Surrogate-model predictions for possibly hypothetical materials:

Calculations on Al3Ba in contact with a-Al2O3, interfacial oxygen 2 nm⁻² with ML-r2SCAN (remark: a learned potential made the glass) yield a work per unit area to separate the interface without relaxation of 1.68 J/m^2.